Surrogate-model predictions

We ran ML-r2SCAN+rVV10 on ZrPtGe(001) on a SrAgP(0001) substrate (remark: this method failed a lab check: work of separation) and found that its interface separation energy is 1.85 J/m2.

We ran ML-r2SCAN+rVV10 on Ta2Se(001) on an AlInN2(010) [wurtzite (10-10)] substrate (remark: this method failed a lab check: work of separation) and found that its interface separation energy is 0.61 J/m2.

We ran ML-r2SCAN+rVV10 on Cmc21 MoP2(010) on Pna21 BeSiN2(010) (remark: this method failed a lab check: work of separation) and found that its interface separation energy is 1.58 J/m2.

When F-43m CdS(100) on Fm-3m LiH(100) is calculated with ML-r2SCAN+rVV10, the interface separation energy is 0.54 J/m2.

When Ti3B4(001) on a HfSiO4(100) substrate is calculated with ML-r2SCAN+rVV10 (remark: this method failed a lab check: work of separation), the interface separation energy is 1.5 J/m2.

We ran ML-r2SCAN+rVV10 on the Rh(001)/fluorite-structured CdF2(111) interface (remark: this method failed a lab check: a work of adhesion's change between two substrates) and found that its work of interfacial separation per unit area is 0.96 J/m2.

When SrHg(111) on a ScAl3(111) substrate is calculated with ML-r2SCAN+rVV10, the interface separation energy is 1.73 J/m2.

We ran ML-r2SCAN+rVV10 on Fm-3m HfC(100) on I-4 Cu2ZnSnS4(001) (remark: this method failed a lab check: work of separation) and found that its interface separation energy is 1.44 J/m2.

We ran ML-r2SCAN+rVV10 on Fm-3m HgPo(100) on P6/mmm YB2(10-11) and found that its interface separation energy is 1.96 J/m2.

When Fd-3m PrPt2(110) on P4/mbm V3B2(100) is calculated with ML-r2SCAN+rVV10, the interface separation energy is 4.15 J/m2.

When the Cu3Au(111)/wurtzite-structured AlN(11−20) interface is calculated with ML-r2SCAN+rVV10 (remark: this method failed its lab check), the work of interfacial separation per unit area is 1.63 J/m2.

When β-Co(110) on a KAgO(110) substrate is calculated with ML-r2SCAN+rVV10 (remark: this method failed a lab check: work of separation), the interface separation energy is 1.44 J/m2.

When Ga(111) on an Ag(100) substrate is calculated with ML-r2SCAN+rVV10, the interface separation energy is 1.89 J/m2.

We ran ML-r2SCAN+rVV10 on SrAgP(0001) on a Sr2NBr(0001) substrate and found that its interface separation energy is 0.46 J/m2.

When TiC(100) on a cubic GeTe(111) substrate is calculated with ML-r2SCAN+rVV10 (remark: this method failed a lab check: work of separation), the interface separation energy is 0.85 J/m2.

When I41/amd MoB(001) on P42/mnm Ti2N(110) is calculated with ML-r2SCAN+rVV10, the interface separation energy is 4.47 J/m2.